Ir3Pt/a-Al2O3 | ML-r2SCAN (remark: a learned potential made the glass) | unrelaxed work of separation: 1.34 J/m²
Au3Be on amorphous ZrO2 | ML-r2SCAN (remark: a learned potential made the glass) | unrelaxed work of separation: 1.81 J/m²
BaMo on amorphous ZrO2 | ML-r2SCAN (remark: a learned potential made the glass) | unrelaxed work of separation: 2.66 J/m²
crystalline ZrZn/a-Al2O3, with 4.5 O/nm² at the interface | ML-r2SCAN (remark: a learned potential made the glass) | unrelaxed work of separation: 3.10 J/m²